Estimates for ideal, clean interfaces

We ran ML-estimated r²SCAN+rVV10 on P-6m2 WN(10-10) on I-42d MgSiAs2(100) (remark: this method failed a lab check: work of separation) and found that its ideal work of separation (W_sep) is 1.02 J/m^2. We ran ML-estimated r²SCAN+rVV10 on Amm2 KNbO3(010)/P42/mnm SnO2(100) and found that its ideal work of separation (W_sep) is 1.37 J/m^2. When P4/mbm V3B2(201)/Fd-3m Ge(110) is calculated with ML-estimated r²SCAN+rVV10 (remark: this method failed a lab check: work of separation), the ideal work of separation (W_sep) is 3.07 J/m^2. When Fm-3m GeTe(100)/F-43m TiPtGe(100) is calculated with ML-estimated r²SCAN+rVV10, the ideal work of separation (W_sep) is 1.9 J/m^2.